## triclinic ordered Hf0.4375Zr0.4375Ti0.125 (P1, No. 1)
ML-r²SCAN results
bulk resistivity at room temperature: 94 μΩ·cm

## tetragonal Mn2Ni9Ir (P4/mmm, No. 123)
ML-r²SCAN results
bulk resistivity at room temperature: 8.9 μΩ·cm

## monoclinic Pd5Cu5Au2 (C2/m, No. 12)
ML-r²SCAN results
bulk resistivity at room temperature: 3.73 μΩ·cm

## Sc3Ta2Ba5 (R-3m)
ML-r²SCAN results
bulk resistivity at room temperature: 121 μΩ·cm

## hexagonal Fe2AlC (P6_3/mmc, No. 194)
ML-GGA-PBEsol results
bulk resistivity at room temperature: 43.4 μΩ·cm

## tetragonal Nb14MoIr (P4/mmm, No. 123)
ML-r²SCAN results
bulk resistivity at room temperature: 13.2 μΩ·cm

## Gd3Sc12VSi2C3 (C2/m)
ML-r²SCAN results
bulk resistivity at room temperature: 178 μΩ·cm

## EuMnSn (I-4m2)
ML-r²SCAN results
bulk resistivity at room temperature: 80 μΩ·cm